Estimates for ideal, clean interfaces

According to ML-r2SCAN+rVV10, zinc (0001) [P63/mmc]/silver aluminum selenide (101) [I-42d] (remark: this method failed a lab check: work of separation) has a work of separation of 0.73 J/m².

According to ML-r2SCAN+rVV10, bismuth iridate (100) [Fd-3m]/Ni3Ge (100) [Pm-3m] has a work of separation of 2.56 J/m².

According to ML-r2SCAN+rVV10, Pbca PdS2(001) on Fm-3m LiF(100) has a work of separation of 0.28 J/m².

At the ML-r2SCAN+rVV10 level, a molybdenum (110) coating on zirconium carbide (001) (remark: this method has passed no lab check, and failed one on pairs that react) shows a work of separation of 3.53 J/m².

According to ML-r2SCAN+rVV10, strontium polonide (100) [Fm-3m]/zinc gallium selenide (100) [I-4] has a work of separation of 0.22 J/m².

According to ML-r2SCAN+rVV10, YGe3 (010) [Cmcm]/potassium magnesium fluoride (100) [Pm-3m] (remark: this method failed a lab check: work of separation) has a work of separation of 1.06 J/m².

At the ML-r2SCAN+rVV10 level, zirconium dodecaboride (110) [Fm-3m]/yttrium orthoaluminate (001) [Pnma] (remark: this method failed a lab check: work of separation) shows a work of separation of 2.54 J/m².

According to ML-r2SCAN+rVV10, gallium arsenide (100) [F-43m]/tricalcium tungstate (001) [P21/c] has a work of separation of 1.49 J/m².

At the ML-r2SCAN+rVV10 level, tantalum (100) [Im-3m]/iridium oxide (110) [P42/mnm] shows a work of separation of 5.5 J/m².

According to ML-r2SCAN+rVV10, Zr5Te4 (110) [I4/m]/CaAg (001) [Cmcm] has a work of separation of 1.07 J/m².

At the ML-r2SCAN+rVV10 level, Ti3Se4 (10-10) [P63/m]/sodium chloride (110) [Fm-3m] (remark: this method failed a lab check: work of separation) shows a work of separation of 0.62 J/m².

According to ML-r2SCAN+rVV10, Cmcm YSi(010) on P42/mnm FeGa3(111) (remark: this method failed a lab check: work of separation) has a work of separation of 2.15 J/m².

At the ML-r2SCAN+rVV10 level, Ni3Ge (111) [Pm-3m]/Nb5N6 (0001) [P63/mcm] shows a work of separation of 2.61 J/m².

According to ML-r2SCAN+rVV10, R32 Ni3Se2(01-12) on P4/mmm NbRu(110) has a work of separation of 2.82 J/m².

According to ML-r2SCAN+rVV10, Pnma ZrPtGe(100) on Fm-3m HfO2(110) (remark: this method failed a lab check: work of separation) has a work of separation of 2.85 J/m².

According to ML-r2SCAN+rVV10, tantalum diboride (0001) [P6/mmm]/HfMo2 (100) [Fd-3m] has a work of separation of 5.44 J/m².

According to ML-r2SCAN+rVV10, P-3m1 Ti2O(0001) on Pca21 ZrO2(110) (remark: this method failed a lab check: work of separation) has a work of separation of 3.07 J/m².

According to ML-r2SCAN+rVV10, ZrIr3 (100) [Pm-3m]/AlInN2 (110) [Pmc21] [wurtzite (10-10)] (remark: this method failed a lab check: work of separation) has a work of separation of 2.94 J/m².

According to ML-r2SCAN+rVV10, neodymium monoselenide (100) [Fm-3m]/strontium (10-10) [P63/mmc] has a work of separation of 0.78 J/m².

According to ML-r2SCAN+rVV10, LuIr2 (111) [Fd-3m]/niobium monoboride (001) [Cmcm] has a work of separation of 5.2 J/m².

According to ML-r2SCAN+rVV10, Fm-3m RbCl(100) on P42/mnm MgF2(100) has a work of separation of 0.37 J/m².

According to ML-r2SCAN+rVV10, YIr2 (111) [Fd-3m]/pentavanadium trisilicide (110) [I4/mcm] has a work of separation of 3.89 J/m².

According to ML-r2SCAN+rVV10, P42/n Nb3Si(100) on Pm-3m LiTl(110) has a work of separation of 1.93 J/m².

According to ML-r2SCAN+rVV10, V3Sb (110) [Pm-3n]/diiron boride (101) [I4/mcm] has a work of separation of 5.7 J/m².

At the ML-r2SCAN+rVV10 level, SrTl (110) [Pm-3m]/yttrium diboride (11-20) [P6/mmm] shows a work of separation of 2.1 J/m².

According to ML-r2SCAN+rVV10, protactinium nitride (100) [Fm-3m]/magnesium aluminate (100) [Fd-3m] (remark: this method failed a lab check: work of separation) has a work of separation of 2.22 J/m².

According to ML-r2SCAN+rVV10, sodium bromide (110) [Fm-3m]/lanthanum indate (100) [Pnma] has a work of separation of 0.91 J/m².

According to ML-r2SCAN+rVV10, I4/m Ti4O5(001) on F-43m Li2AgSb(100) (remark: this method failed a lab check: work of separation) has a work of separation of 1.32 J/m².

At the ML-r2SCAN+rVV10 level, Al(111) on SiO2(001) (α-cristobalite structure) (remark: this method failed a lab check: a work of adhesion's change between two substrates) shows a work of separation of 1.75 J/m².

At the ML-r2SCAN+rVV10 level, titanium carbide (100) [Fm-3m]/silver thioarsenite (11-20) [R3c] (remark: this method failed a lab check: work of separation) shows a work of separation of 1.02 J/m².

At the ML-r2SCAN+rVV10 level, titanium nitride (100) [Fm-3m]/neodymium diselenide (100) [P21/c] (remark: this method failed a lab check: work of separation) shows a work of separation of 0.99 J/m².

According to ML-r2SCAN+rVV10, niobium digermanide (10-10) [P6222]/Nb3S4 (10-10) [P63/m] has a work of separation of 2.34 J/m².